formula, symmetry, case, theory, remark, result
hexagonal Al3PtY2, "P63/mmc, hexagonal", -, ML-r²SCAN, -, incompressibility 105 GPa
tetragonal Ga2Au2Ca, "P4/nmm, tetragonal", -, ML-r²SCAN, -, plasma energy 5.56 eV
Rh3La2Se2, C2/m, (111) surface, ML-r²SCAN, -, r2SCAN-calculated chlorine adsorption energy ΔE_Cl -2.18 eV
monoclinic LaNa2AsS4, "C2, monoclinic", (1 0 -1) slab, ML-r2SCAN+rVV10, -, surface energy 0.44 J/m2
monoclinic TiAlBaN3, "Cc, monoclinic", (0 1 0) slab, ML-r²SCAN, -, ionization potential 3.41 eV
monoclinic C15H22O, "P21, monoclinic", antisite C on the H sublattice (CH), ML-HSE06, further charges may be stable, (0/-1) acceptor level above the valence band 3.61 eV
amorphous Al48Si27Zr15C10 oxynitride with 50% N, -, -, ML-r2SCAN with HSE06's shift, a learned potential made the glass; this method failed a lab check, predicted optical band gap Eg from the Tauc plot 3.79 eV
cubic Rh2NbHf, "Fm-3m, cubic", (1 1 1) slab, ML-PBEsol, -, work function φ 3.78 eV